Estimates from a network trained on simulations (not calculations).

ML-r2SCAN gives rhombohedral V3Ni16Sn3Bi3P2 [R3m] an interband ε2 (2 eV) of 24.2.

ML-r2SCAN predicts that tetragonal LaAg3Ta [I4mm] has an interband ε2 (2 eV) of 18.2.

ML-r2SCAN predicts that orthorhombic MgInAl4 [Cmcm] has an interband ε2 (2 eV) of 24.5.

ML-r2SCAN predicts that W2FeNi3 [P63/mmc] has an interband ε2 (2 eV) of 32.2.

ML-r2SCAN gives La2InMg3Sn4 [P-4m2] an interband ε2 (2 eV) of 24.3.

ML-r2SCAN gives Ga6Rh5Cr [Immm] an interband ε2 (2 eV) of 17.8.

ML-r2SCAN predicts that orthorhombic Ba2Pd4GaAl [Pmmm] has an interband ε2 (2 eV) of 11.2.

ML-r2SCAN predicts that rhombohedral SrPdPt2 [R-3m] has an interband ε2 (2 eV) of 21.4.

ML-r2SCAN predicts that tetragonal La4Y5 [I4/mmm] has an interband ε2 (2 eV) of 18.7.

ML-r2SCAN gives trigonal InAg8Bi3 [P3m1] an interband ε2 (2 eV) of 23.8.

ML-r2SCAN gives orthorhombic VCu3Cr8 [Immm] an interband ε2 (2 eV) of 25.5.

ML-r2SCAN gives SrPd3AuIn [P-6m2] an interband ε2 (2 eV) of 16.6.

ML-r2SCAN gives rhombohedral Hf4AuGaAl2 [R-3m] an interband ε2 (2 eV) of 20.0.

ML-r2SCAN predicts that AgAu3Ni [Cmcm] has an interband ε2 (2 eV) of 15.2.

ML-r2SCAN gives tetragonal Sc2CoAl4Si2 [I4/mmm] an interband ε2 (2 eV) of 17.1.

ML-r2SCAN gives rhombohedral Sr2Pt6Al3 [R-3c] an interband ε2 (2 eV) of 18.1.

ML-r2SCAN gives rhombohedral RuZn2Al2 [R-3m] an interband ε2 (2 eV) of 15.5.

ML-r2SCAN gives hexagonal Zr4C2BiS [P-6m2] an interband ε2 (2 eV) of 15.7.

ML-r2SCAN gives Nb3InSi [Cmmm] an interband ε2 (2 eV) of 21.9.

ML-r2SCAN+rVV10 gives rhombohedral Sr3As [R-3m] an interband ε2 (2 eV) of 4.84.

ML-r2SCAN gives orthorhombic Ca5Al3Ga6Ir2 [Immm] an interband ε2 (2 eV) of 20.0.

ML-r2SCAN+rVV10 gives trigonal Nb2CSO [P3m1] an interband ε2 (2 eV) of 8.7.

ML-r2SCAN predicts that hexagonal Ta2MoAlB8 [P6/mmm] has an interband ε2 (2 eV) of 20.2.

ML-r2SCAN gives orthorhombic La3Rh4As4 [Immm] an interband ε2 (2 eV) of 16.6.